These calculated values have been blurred a little, so none is exact.

Checked the approximate HSE06 complex binding energy (neutral pair from neutral constituents, > 0 is attractive) for a C–Cl defect pair (C_Si–Cl_i) in diamond cubic elemental silicon (remark: the host may rearrange around C_Si–Cl_i(0)) and got 1.2 eV.
Applied to a C–Mg defect pair (C_N–Mg_B) in cubic boron nitride, approximate HSE06 gives the complex binding energy (neutral pair from neutral constituents, > 0 is attractive) as about 1.14 eV.
System: Ca on Ga's site next to F on O's site in beta-Ga2O3 (C2/m); functional: approximate HSE06; complex binding energy (neutral pair from neutral constituents, > 0 is attractive): about 4.25 eV.
For a P–Sn defect pair (P_N–Sn_Ga) in hexagonal gallium(III) nitride, we find the approximate HSE06 complex binding energy (neutral pair from neutral constituents, > 0 is attractive) to be about -0.01 eV.
The predicted complex binding energy (neutral pair from neutral constituents, > 0 is attractive) for a Cl–Sc defect pair (Cl_C–Sc_Si) in 4H-carborundum, using approximate HSE06, is about 3.66 eV.
For a Ga–Si defect pair (Ga_Zn–Si_Zn) in wurtzite zinc(II) oxide, the complex binding energy (neutral pair from neutral constituents, > 0 is attractive) expected from approximate HSE06 is about -1.20 eV.
Our approximate HSE06 estimate of the complex binding energy (neutral pair from neutral constituents, > 0 is attractive) for an Al–B defect pair (Al_Si–B_Si) in diamond cubic elemental silicon (remark: Al_Si–B_Si(0) may not be converged) is 0.38 eV.
For the complex binding energy (neutral pair from neutral constituents, > 0 is attractive) of a B–F defect pair (B_Si–F_i) in diamond cubic elemental silicon, approximate HSE06 yields 1.85 eV.
The entry for a W–vacancy defect pair (W_In–V_Zn) in monoclinic indium gallium zinc oxide (P2/m, ordered alloy phase) (remark: the host may rearrange around v_Zn(0)) records the approximate HSE06 complex binding energy (neutral pair from neutral constituents, > 0 is attractive) as 4.6 eV.
Density functional theory with approximate HSE06 puts the complex binding energy (neutral pair from neutral constituents, > 0 is attractive) for Zn on Sn's site next to Zn on Sn's site in rutile SnO2 (P42/mnm) (remark: the host may rearrange around Zn_Sn–Zn_Sn(0)) at 1.8 eV.
The complex binding energy (neutral pair from neutral constituents, > 0 is attractive) obtained with approximate HSE06 for an Y–vacancy defect pair (Y_Ge–V_O) in alpha-quartz germanium oxide (remark: Y_Ge can rearrange into a lower defect) is about 1.9 eV.
Our approximate HSE06 estimate of the complex binding energy (neutral pair from neutral constituents, > 0 is attractive) for a Ga–C defect pair (Ga_Si–C_i) in 4H-carborundum (P63mc) is 2.45 eV.
According to approximate HSE06, the complex binding energy (neutral pair from neutral constituents, > 0 is attractive) for a B–Be defect pair (B_C–Be_C) in cubic carbon (Fd-3m) equals about 2.33 eV.
The approximate HSE06 value of the complex binding energy (neutral pair from neutral constituents, > 0 is attractive) for Sn on In's site next to Sn on In's site in zinc-blende InP (F-43m) is about -0.19 eV.
Evaluating the complex binding energy (neutral pair from neutral constituents, > 0 is attractive) for a Hf–Li defect pair (Hf_Si–Li_i) in α-quartz silicon dioxide with approximate HSE06 gives 1.2 eV.
Approximate HSE06 puts the complex binding energy (neutral pair from neutral constituents, > 0 is attractive) for a S–vacancy defect pair (S_N–V_N) in wurtzite aluminium nitride (P63mc) at about 1.66 eV.
Checked the approximate HSE06 complex binding energy (neutral pair from neutral constituents, > 0 is attractive) for a F–F defect pair (F_O–F_O) in α-quartz germanium oxide (P3121) and got 2.8 eV.
In this work, the complex binding energy (neutral pair from neutral constituents, > 0 is attractive) for Sc on Hf's site next to Zr on Hf's site in HfO2 (Pca21) at the approximate HSE06 level is about 0.77 eV.
